Estimated by a model fitted to DFT

ML-predicted HSE run on baddeleyite-type hafnium oxide, complex formed by a sodium interstitial defect and a sulfur-on-oxygen substitution (Naᵢ–S_O) finished: binding energy (positive if they attract) (S_O(+2) + Na_i(+1) → S_O–Na_i(+3)) = -0.24 eV